Within ML-r²SCAN+rVV10, NaTa2Sb3SeI (space group C2/m) is found to have an E_form of -0.5 eV atom⁻¹.
monoclinic gold copper sulfide AuCuS2 (space group P2_1/m) was studied in ML-r²SCAN+rVV10, where its E_form equals -0.1 eV atom⁻¹.
Within ML-r²SCAN+rVV10, monoclinic BeZn2Tc2Pt4O15 (space group C2/c) is found to have an E_form of -1.3 eV atom⁻¹.
monoclinic SrLaSi2Ni3 (space group C2/c) was studied in ML-r²SCAN, where its E_form equals -0.6 eV atom⁻¹.